{"compound": "BaCaGaGeN", "space_group": "P21/m", "system": "(10-2) slab", "method": "ML-DFT (r2SCAN)", "surface energy γ [J m⁻²]": 0.69}
{"compound": "C8H12O2", "space_group": "Fmmm", "system": "(011) slab", "method": "ML-DFT (r2SCAN)", "ionization energy [eV]": 5.59}
{"compound": "copper indium disulfide", "space_group": "I-42d", "system": "H at an interstitial site (H_i), in the growth that favours it most", "method": "ML-r2SCAN with HSE06 band edges", "remark": "further charges may be stable", "formation energy for EF in the middle of the band gap [eV]": 1.40}
{"compound": "C13H12ClNO", "space_group": "P-1", "system": "(1-20) surface", "method": "ML-DFT (r2SCAN)", "E_ads of OH (r2SCAN) [eV]": 0.99}
{"compound": "intermetallic ZnAuGa", "space_group": "P-62m", "method": "ML-DFT (r2SCAN)", "E_f [eV atom⁻¹]": -0.15}
{"compound": "interface of KTaxNb1−xO3 (x = 0.25) with BaxPb1−xTiO3 (x = 0.5) on a (001) La0.5Y0.5ScO3 substrate", "method": "an ML model of a dielectric-dependent hybrid + SOC", "remark": "this method failed a lab check", "valence band offset Ev(KTa0.25Nb0.75O3) − Ev(Ba0.5Pb0.5TiO3) [eV]": -0.71}
{"compound": "CaMgO2", "space_group": "Pnma", "system": "(101) surface, from the bulk band edges", "method": "ML-hybrid DFT (HSE06)", "ionization energy [eV]": 5.05}
{"compound": "thorianite (thorium(IV) oxide)", "system": "(110) slab, from the bulk band edges", "method": "ML-DFT (r2SCAN)", "ionization energy [eV]": 5.30}